ScCrO3 (space group R3c), at 300 K / ML-r2SCAN / κ_L (isotopically pure): 21.8 W/mK
NbMgCaN3 (space group Cmc21), T = 300 K / ML-r2SCAN / κ_L (isotopically pure): 11.4 W/mK
Sc2SiSe5 (space group P-1), T = 300 K / ML-r2SCAN / κ_L (isotopically pure): 2.35 W/mK
NiMg2N2 (space group I4/mmm), T = 300 K / ML-r2SCAN / κ_L (isotopically pure): 29.6 W/mK
HgTlNaSiTe4 (space group I-4) / ML-r2SCAN / average lattice thermal conductivity κ_L at 300 K without isotope scattering (Boltzmann transport equation, r2SCAN): 0.253 W/mK
Ca3MoP6W2O24 (space group C2/c), T = 300 K / ML-r²SCAN+U / κ_L (isotopically pure): 1.55 W/mK
U3FeK2O11 (space group R-3c), T = 300 K / ML-r²SCAN+U / κ_L (isotopically pure): 2.63 W/mK
In5AlTeO12 (space group C2), temperature: 300 / ML-r2SCAN / average lattice thermal conductivity κ_L at 300 K without isotope scattering (Boltzmann transport equation, r2SCAN): 6.7 W/mK
ZnTlCsGeTe4 (space group C2/c), temperature: 300 / ML-r2SCAN / average lattice thermal conductivity κ_L at 300 K without isotope scattering (Boltzmann transport equation, r2SCAN): 0.240 W/mK
Si4B5C (space group Cm), temperature: 300 / ML-r²SCAN+rVV10 / average lattice thermal conductivity κ_L at 300 K without isotope scattering (Boltzmann transport equation, r2SCAN): 103 W/mK
Sr3Ge6O12As2 (space group P-3), at 300 K / ML-r2SCAN / κ_L (isotopically pure): 1.01 W/mK
Cd2ZnNa3Cs3Te6 (space group C2/m), T = 300 K / ML-r²SCAN+rVV10 / κ_L (isotopically pure): 0.42 W/mK
MgK2GeTe4 (space group C2/c), temperature: 300 / ML-r²SCAN+rVV10 / average lattice thermal conductivity κ_L at 300 K without isotope scattering (Boltzmann transport equation, r2SCAN): 0.35 W/mK
GaBe8Mg7S16 (space group P2) / ML-r²SCAN+rVV10 / average lattice thermal conductivity κ_L at 300 K without isotope scattering (Boltzmann transport equation, r2SCAN): 10.0 W/mK
CdTe (space group F-43m) / ML-r²SCAN+rVV10 / average lattice thermal conductivity κ_L at 300 K without isotope scattering (Boltzmann transport equation, r2SCAN): 5.5 W/mK
LiNi2AlSe4 (space group I-42m), temperature: 300 / ML-r2SCAN / average lattice thermal conductivity κ_L at 300 K without isotope scattering (Boltzmann transport equation, r2SCAN): 7.7 W/mK
NiNb2O6 (space group P-1), at 300 K / ML-r²SCAN+U / κ_L (isotopically pure): 7.1 W/mK
B22P4S3 (space group Cmce), T = 300 K / ML-r²SCAN+rVV10 / κ_L (isotopically pure): 89 W/mK
GaZn2CuTe4 (space group Pc) / ML-r²SCAN+rVV10 / average lattice thermal conductivity κ_L at 300 K without isotope scattering (Boltzmann transport equation, r2SCAN): 10.7 W/mK
Sr2Sb2O7 (space group Imma), T = 300 K / ML-r2SCAN / κ_L (isotopically pure): 3.8 W/mK
CdCa2O3 (space group I4/mmm), temperature: 300 / ML-r2SCAN / average lattice thermal conductivity κ_L at 300 K without isotope scattering (Boltzmann transport equation, r2SCAN): 12.1 W/mK
CuYSrSe3 (space group Pnma), temperature: 300 / ML-r²SCAN+rVV10 / average lattice thermal conductivity κ_L at 300 K without isotope scattering (Boltzmann transport equation, r2SCAN): 1.83 W/mK
CsNbWO6 (space group Cc), at 300 K / ML-r2SCAN / κ_L (isotopically pure): 1.59 W/mK
C8H19NO8 (space group P-1) / ML-r2SCAN / average lattice thermal conductivity κ_L at 300 K without isotope scattering (Boltzmann transport equation, r2SCAN): 1.51 W/mK
Cr2MnCoO6 (space group R3), T = 300 K / ML-r²SCAN+U / κ_L (isotopically pure): 26.6 W/mK
ZnAl6GeP8 (space group Cm) / ML-r²SCAN+rVV10 / average lattice thermal conductivity κ_L at 300 K without isotope scattering (Boltzmann transport equation, r2SCAN): 35 W/mK
Pt2PbO6 (space group Pbcn), T = 300 K / ML-r²SCAN+U / κ_L (isotopically pure): 13.4 W/mK
AuOsRbCsF10 (space group I-42d), T = 300 K / ML-r2SCAN / κ_L (isotopically pure): 0.44 W/mK
TlBeMg2Te2As5 (space group Pm), T = 300 K / ML-r²SCAN+rVV10 / κ_L (isotopically pure): 1.52 W/mK
TiTbO3Cl (space group C2/m) / ML-r2SCAN / average lattice thermal conductivity κ_L at 300 K without isotope scattering (Boltzmann transport equation, r2SCAN): 3.4 W/mK
zircon-type VTmO4, T = 300 K / ML-r2SCAN / κ_L (isotopically pure): 7.6 W/mK
CaTeO4 (space group Cmcm) / ML-r2SCAN / average lattice thermal conductivity κ_L at 300 K without isotope scattering (Boltzmann transport equation, r2SCAN): 9.2 W/mK